Surrogate-model predictions

1. P42/mnm CrO2(100) on P41212 MgAs4(101): ML-predicted r2SCAN+rVV10 (remark: this method failed a lab check: work of separation) ideal work of separation 1 J/m^2
2. hexagonal C(0001)/hexagonal Ti3Se4(10-10) interface: ML-predicted r2SCAN+rVV10 ideal work of separation 0.9 J/m^2
3. AlB2-type ThNi2(0001)/hexagonal YSi2(10-10) interface: ML-predicted r2SCAN+rVV10 ideal work of separation 4.3 J/m^2
4. Pd(001)/MoB2(10−14): ML-predicted r2SCAN+rVV10 (remark: this method has passed no lab check, and failed one on pairs that react) ideal work of separation 4 J/m^2
5. hexagonal Ti2InN(0001)/cubic Ca(111) interface: ML-predicted r2SCAN+rVV10 ideal work of separation 2.4 J/m^2
6. cubic RhSi(100)/zircon-type ZrSiO4(110) interface: ML-predicted r2SCAN+rVV10 (remark: this method failed a lab check: work of separation) ideal work of separation 0.7 J/m^2
7. WC-type ZrTe(11-20)/α-Ga(001) interface: ML-predicted r2SCAN+rVV10 ideal work of separation 1.4 J/m^2
8. face-centered cubic Rh(100)/delafossite PtCoO2(11-20) interface: ML-predicted r2SCAN+rVV10 ideal work of separation 3.1 J/m^2
9. tetragonal NbP(101)/tetragonal Sn(101) interface: ML-predicted r2SCAN+rVV10 ideal work of separation 2 J/m^2
10. hexagonal La(0001)/cubic GaP(111)A interface: ML-predicted r2SCAN+rVV10 (remark: this method failed a lab check: work of separation) ideal work of separation 2.5 J/m^2
11. orthorhombic NiGe(001)/orthorhombic Nb2C(201) interface: ML-predicted r2SCAN+rVV10 ideal work of separation 3.7 J/m^2
12. body-centered cubic Mo(111)/rhombohedral ZnGeO3(0001) interface: ML-predicted r2SCAN+rVV10 (remark: this method failed a lab check: work of separation) ideal work of separation 2 J/m^2
13. hexagonal Li3As(0001)/cubic InP(111)B interface: ML-predicted r2SCAN+rVV10 ideal work of separation 1 J/m^2
14. monoclinic MgWO4(010)/trigonal CaSb2O6(11-20) interface: ML-predicted r2SCAN+rVV10 ideal work of separation 1.4 J/m^2
15. body-centered cubic V(100)/pyrite-type PdAs2(110) interface: ML-predicted r2SCAN+rVV10 ideal work of separation 3.6 J/m^2
16. Pnma Sr2Sn(001) on P21/c LaVO4(010): ML-predicted r2SCAN+rVV10 ideal work of separation 0.9 J/m^2
17. B35 CoSn(0001)/cubic Na2S(111) interface: ML-predicted r2SCAN+rVV10 (remark: this method failed a lab check: work of separation) ideal work of separation 0.5 J/m^2
18. cubic LaS(100)/tetragonal RbAgO(110) interface: ML-predicted r2SCAN+rVV10 (remark: this method failed a lab check: work of separation) ideal work of separation 1 J/m^2
19. cubic YH2(110)/cubic Cs2SnCl6(110) interface: ML-predicted r2SCAN+rVV10 (remark: this method failed a lab check: work of separation) ideal work of separation 1.4 J/m^2
20. Cmc21 SrBi2Ta2O9(100) on I-4 Cu2ZnSnS4(100): ML-predicted r2SCAN+rVV10 ideal work of separation 0.9 J/m^2
21. cubic LaNi2(111)/trigonal SrMg2As2(0001) interface: ML-predicted r2SCAN+rVV10 (remark: this method failed a lab check: work of separation) ideal work of separation 1.2 J/m^2
22. I4/mmm K2MgH4(001) on I-4 Cu2ZnSnSe4(100): ML-predicted r2SCAN+rVV10 ideal work of separation 0.6 J/m^2
23. face-centered cubic Pd(110)/cubic Ge(100) interface: ML-predicted r2SCAN+rVV10 (remark: this method failed a lab check: work of separation) ideal work of separation 4.3 J/m^2
24. tetragonal Ti2N(210)/P-Ti3AlC(100) interface: ML-predicted r2SCAN+rVV10 ideal work of separation 3.9 J/m^2
25. zircon-type YVO4(110)/wurtzite-stannite Cu2HgSiS4(110) interface: ML-predicted r2SCAN+rVV10 ideal work of separation 0.5 J/m^2
26. AlB2-type ThNi2(10-10)/monoclinic Ta2O5(110) interface: ML-predicted r2SCAN+rVV10 (remark: this method failed a lab check: work of separation) ideal work of separation 2.1 J/m^2
27. hexagonal LaCu2(10-11)/hexagonal close-packed Os(10-10) interface: ML-predicted r2SCAN+rVV10 ideal work of separation 3.8 J/m^2
28. Td-TaIrTe4(001)/cubic CuBr(110) interface: ML-predicted r2SCAN+rVV10 (remark: this method failed a lab check: work of separation) ideal work of separation 0.2 J/m^2
29. cubic TiIr3(100)/orthorhombic MoO3(100) interface: ML-predicted r2SCAN+rVV10 (remark: this method failed a lab check: work of separation) ideal work of separation 2.1 J/m^2
30. cubic LaZn(110)/cubic LuNiSb(100) interface: ML-predicted r2SCAN+rVV10 (remark: this method failed a lab check: work of separation) ideal work of separation 2 J/m^2
31. cubic RbCl(100)/half-Heusler YPtSb(100) interface: ML-predicted r2SCAN+rVV10 ideal work of separation 0.7 J/m^2
32. monoclinic MoTe2(001)/orthorhombic Nb2B3(111) interface: ML-predicted r2SCAN+rVV10 ideal work of separation 1 J/m^2